| Crystal | Symmetry | System | Theory | Remark | Donor ionization energy (+/0) [eV] |
|---|---|---|---|---|---|
| Mg2HfO4 | C2/m | Al-for-Hf substitution | ML-DD-RSH-CAM | further charges may be stable | 5.30 |